Machine-learning estimates, not calculations

Formula	Space group	System	Theory	Result
3C-silicon carbide	F-43m	vacancy-mediated vanadium diffusion on the Si sublattice, charge state +2	surrogate HSE06	migration barrier 6.26 eV
monoclinic HfO2	-	vacancy of O next to interstitial N	ML-HSE06	pair binding energy (v_O(+2) + N_i(-1) → v_O–N_i(+1)) 2.39 eV